Rough figures, taken from calculations and perturbed at random

approximate HSE06 gives Al at a site normally held by La as a nearest neighbour of Hf at a site normally held by La in hexagonal La2O3 in P-3m1 (remark: a level of Hf_La(0) may be missing) a E_B (neutral) of 0.68 eV.
approximate HSE06 predicts that a complex of Ge at a site normally held by Al and substitutional Hf on the Al site at nearest-neighbour separation in α-Al2O3 has a ε(-1/-2) − E_V of 6.93 eV.
approximate HSE06 gives C on O's site next to interstitial H in monoclinic ZrO2 in P21/c a Fermi-level-dependent binding energy at mid-gap of 0.51 eV.
approximate HSE06 predicts that the N_C-Sc_Si complex in 4H-SiC has a binding energy (positive if they attract) (N_C(+1) + Sc_Si(-1) → N_C–Sc_Si(0)) of 1.52 eV.
approximate HSE06 gives a nearest-neighbor pair of a vacant P site and Zn replacing a Ga atom in zinc-blende GaP in F-43m (remark: v_P can rearrange into a lower defect) a binding energy for all-neutral constituents of 2.43 eV.
approximate HSE06 gives the Sn_Ga-Te_As pair in zinc-blende GaAs in F-43m a binding energy with the Fermi level at mid-gap of -0.25 eV.
approximate HSE06 gives one Ta atom in place of a host Hf atom paired with Y at a site normally held by Hf at nearest-neighbour distance in polar orthorhombic HfO2 (remark: some electrons of Ta_Hf–Y_Hf(-3) may be the host's own; some electrons of Ta_Hf–Y_Hf(-4) may be the host's own) a ε(-3/-4) referenced to the valence band edge of 5.39 eV.
approximate HSE06 gives a vacancy on the W sublattice as a nearest neighbour of a vacancy left by a missing Se atom in 2H-WSe2 in P63/mmc (remark: the host may rearrange around v_Se–v_W(-2)) a binding energy (positive if they attract) (v_Se(0) + v_W(-2) → v_Se–v_W(-2)) of 1.51 eV.
approximate r2SCAN gives B_int in TiC in Fm-3m (rock-salt) a hopping barrier for long-range diffusion (in all three dimensions) of 1.7 eV.
approximate HSE06 predicts that the 1NN complex of C at a site normally held by N with the Cd-on-Ga substitution in wurtzite GaN (remark: C_N–Cd_Ga(+4) may not be converged; the host may rearrange around C_N(+3)) has a defect-pair binding energy for C_N(+3) + Cd_Ga(+1) → C_N–Cd_Ga(+4) of 4.31 eV.
approximate HSE06 gives a complex of zirconium replacing a gallium atom and a vacancy on the gallium site in monoclinic Ga2O3 (remark: Zr_Ga–v_Ga can rearrange into a lower defect; v_Ga can rearrange into a lower defect) a binding energy of the neutral pair of 3.42 eV.
approximate HSE06 gives the first-neighbour pair formed by Y on the Zr sublattice and the P_Si substitutional defect in ZrSiO4 in I41/amd a transition level below conduction band (0/-2) of 1.14 eV.
approximate HSE06 gives a vacant As site next to Zn substituting for Ga in CuAu-I ordered InGaAs2 (an ordered alloy) a defect-pair binding energy for Zn_Ga(-1) + v_As(+1) + 2 h⁺ → Zn_Ga–v_As(+2) of 0.93 eV.
approximate r2SCAN gives the +1 state of interstitial Ta atoms in zinc-blende ZnTe (unpaired electrons: 2) (remark: The search reached its limit of time before it had tried every likely hop, so a lower path is likelier than usual) a rate-limiting migration barrier (in all three dimensions) of 1.4 eV.
approximate r2SCAN gives the Ni_Be–V_Be complex [-2] in wurtzite BeO (unpaired electrons: 2) a migration barrier (within the (0 0 1) plane) of 2.24 eV.
approximate HSE06 predicts that the 1NN complex of a single F atom replacing O with a single La atom replacing Zr in HfZrO4 in Pc (an ordered alloy) has a binding energy in the neutral charge state of 5.02 eV.